Approximate values from a learned model for known or invented materials

* SmRh2Ge2 (I4/mmm): ML-DFT-r2SCAN K/μ 1.94
* Ca2GaBiSb (Cmc21): ML-r2SCAN+rVV10 elastic modulus c11 78 GPa
* Ca2IrIn3 (Pmm2): ML-DFT-r2SCAN dip reflectance 47.5 %
* Ni4 P1 Si3 Y2 (P4mm): ML-DFT-r2SCAN smallest principal plasma frequency 4.40 eV
* Mo3 Si6 V7 (P-62m): ML-DFT-r2SCAN transport spin polarisation -7 %
* Ga2 Rh1 Zr1 (Cmcm): ML-DFT-r2SCAN light transmittance τv of a 10 nm layer 24.8 %
* Ba1 Cu1 F1 S1 (P4/nmm), Pm(Cu): ML-DD-RSH-CAM (remark: further charges may be stable; 4f levels left out) Ec − ε(+/0) 1.01 eV
* Ti1 Tl2 Zn1 (P4/mmm): ML-DFT-r2SCAN lowest bare plasma energy over all polarisations 3.69 eV